Estimates from a network trained on simulations for known or invented materials (not first-principles results):

ML-r2SCAN+rVV10 predicts that amorphous Sb-S-Ge-Se (29 at.% S, 19 at.% Ge and 18 at.% Se, balance Sb) (remark: a learned potential made the glass) has a ⟨CN⟩ of 2.8.
ML-r2SCAN+rVV10 gives amorphous In-Ga-Ge (31 at.% Ga and 8 at.% Ge, balance In) (remark: a learned potential made the glass) a ⟨CN⟩ of 6.2.
ML-r2SCAN+rVV10 gives amorphous In30Sb15Te28Ge27 (remark: a learned potential made the glass) a ⟨CN⟩ of 3.5.
ML-r2SCAN+rVV10 gives amorphous Se-As-Si-Ge (27 at.% As, 7 at.% Si and 4 at.% Ge, balance Se) (remark: a learned potential made the glass) a ⟨CN⟩ of 2.5.
ML-r2SCAN+rVV10 predicts that amorphous Te-Si-Sn (24 at.% Si and 22 at.% Sn, balance Te) (remark: a learned potential made the glass) has a ⟨CN⟩ of 2.9.
ML-r2SCAN+rVV10 predicts that amorphous Se-Ge-Te (34 at.% Ge and 7 at.% Te, balance Se) (remark: a learned potential made the glass) has a ⟨CN⟩ of 2.7.
ML-r2SCAN gives amorphous W-Zr (21 at.% Zr, balance W) (remark: a learned potential made the glass) a ⟨CN⟩ of 12.8.
ML-r2SCAN+rVV10 gives amorphous Ba-S-Te (33 at.% S and 25 at.% Te, balance Ba) (remark: a learned potential made the glass) a ⟨CN⟩ of 4.9.
ML-r2SCAN+rVV10 predicts that amorphous C42H41Si11N6 at 2.228 g/cm³ (remark: a learned potential made the glass; the potential biases the coordination) has a ⟨CN⟩ of 3.6.
ML-r2SCAN predicts that amorphous Co-Hf-B (22 at.% Hf and 14 at.% B, balance Co) (remark: a learned potential made the glass) has a ⟨CN⟩ of 11.9.
ML-r2SCAN+rVV10 gives amorphous Te-Ge-As (25 at.% Ge and 12 at.% As, balance Te) (remark: a learned potential made the glass) a ⟨CN⟩ of 2.7.
ML-r2SCAN predicts that amorphous Fe-Zr-Si-Y (27 at.% Zr, 10 at.% Si and 7 at.% Y, balance Fe) (remark: a learned potential made the glass) has a ⟨CN⟩ of 12.1.
ML-r2SCAN+rVV10 predicts that amorphous Co-B (43 at.% B, balance Co, density 2.346 g/cm³) (remark: a learned potential made the glass; the potential biases the coordination) has a ⟨CN⟩ of 9.2.
ML-r2SCAN+rVV10 predicts that amorphous Ga46Ge12As10Te32 (remark: a learned potential made the glass) has a ⟨CN⟩ of 3.7.
ML-r2SCAN+rVV10 predicts that amorphous Se-Te-Ge-Si (30 at.% Te, 25 at.% Ge and 14 at.% Si, balance Se) (remark: a learned potential made the glass) has a ⟨CN⟩ of 2.8.
ML-r2SCAN+rVV10 predicts that amorphous SiSe4 (remark: a learned potential made the glass) has a ⟨CN⟩ of 2.4.
ML-r2SCAN gives amorphous Ni-B-Ge (32 at.% B and 8 at.% Ge, balance Ni) (remark: a learned potential made the glass) a ⟨CN⟩ of 11.2.
ML-r2SCAN gives amorphous W45B36Ta19 (remark: a learned potential made the glass) a ⟨CN⟩ of 11.5.
ML-r2SCAN+rVV10 gives amorphous S-Ge-Ga (24 at.% Ge and 20 at.% Ga, balance S) (remark: a learned potential made the glass) a ⟨CN⟩ of 3.0.
ML-r2SCAN predicts that amorphous Ge-B-P (34 at.% B and 7 at.% P, balance Ge) (remark: a learned potential made the glass) has a ⟨CN⟩ of 5.4.
ML-r2SCAN gives amorphous Fe-Co-Ni (19 at.% Co and 9 at.% Ni, balance Fe) (remark: a learned potential made the glass) a ⟨CN⟩ of 12.6.
ML-r2SCAN+rVV10 gives amorphous B-H-N-W (16 at.% H, 14 at.% N and 9 at.% W, balance B, density 2.340 g/cm³) (remark: a learned potential made the glass; the potential biases the coordination) a ⟨CN⟩ of 5.1.
ML-r2SCAN+rVV10 predicts that amorphous Te-Si-As (31 at.% Si and 7 at.% As, balance Te) (remark: a learned potential made the glass) has a ⟨CN⟩ of 2.7.
ML-r2SCAN gives amorphous Co66P21C13 (remark: a learned potential made the glass) a ⟨CN⟩ of 10.6.